# Approximate values from a learned model (not simulated directly)

ML-r2SCAN gives the (010) surface of TbY6MgSc3Ru [Cm] a work function of 3.17 eV.
ML-r2SCAN predicts that Ge–B–O glass (19.2 at.% Ge, 17 at.% B and 63.8 at.% O) (remark: a learned potential made the glass) has a static dielectric constant of 4.67.
ML-r2SCAN gives LuB3C3 [P63/mmc, hexagonal] a shear modulus of 144 GPa.
ML-r²SCAN+rVV10 gives K2TcBr4I2 [C2/m, monoclinic] an electron effective mass of 3.3 electron masses.
ML-r²SCAN with HSE06 band edges predicts that TiAl on Si(110), with segregated Mo (remark: this method failed a lab check) has an electron barrier of 0.36 eV.
ML-r²SCAN+rVV10 with HSE06 band edges predicts that ML PdSe2 contacted by Ta(111) (remark: this method failed a lab check) has an electron barrier of 1.33 eV.
ML-r2SCAN predicts that Sr42Ca14HfNb3Sb4 [P4/mmm, tetragonal] has an estimated band gap of 0.00 eV.
ML-r²SCAN+U, with HSE06's ε∞ gives FeGaO3 [Pna21, orthorhombic] a static dielectric constant of 16.9.
ML-r²SCAN+rVV10 with HSE06 band edges predicts that a film of Au(111) on As2SO6(001) (remark: this method failed a lab check) has an electron barrier of 2.54 eV.
ML-r²SCAN+rVV10 gives amorphous Ti63La19Zr14Si4 oxide (remark: a learned potential made the glass) a Young's modulus of 112 GPa.
ML-r²SCAN, quasi-harmonic to first order predicts that ZrTiGa2Pd4 [C2, monoclinic] has a mean linear thermal expansion at 300 K by r2SCAN of 11.7 10⁻⁶/K.
ML-r²SCAN with HSE06 band edges gives the Er_Ca defect in alpha-CaSiN2 (optimal growth conditions for forming the defect) (remark: further charges may be stable) a formation energy with Fermi level in mid gap of 0.21 eV.
ML-r²SCAN+rVV10 predicts that GaAs(110) with a CaCl2(010) overlayer (remark: this method failed a lab check) has a work of separation of 0.43 J/m².
ML-BEEF-vdW, on RPBE's structures predicts that a (0 0 1)-oriented surface of HfGe2 [Immm, orthorhombic] has an adsorption energy of O by BEEF-vdW of -0.62 eV.
ML-r2SCAN predicts that a (1 0 0)-oriented surface of PdAuSn [Pnma, orthorhombic] has a work function of 4.64 eV.
ML-HSE06 + SOC predicts that the interface of Si0.78125Ge0.1875Sn0.03125 with GaAs on a (001) Si0.5Ge0.5 substrate (remark: this method failed a lab check) has an electron barrier from the first layer into the second of 0.38 eV.